formula; space group; theory; estimated least direct gap slope with log volume [eV]
As2SeO2; R-3m, No. 166; ML-r2SCAN+rVV10; 1.44
Ba7Mn(BiO3)6; R-3, No. 148; ML-r2SCAN+U; 1.22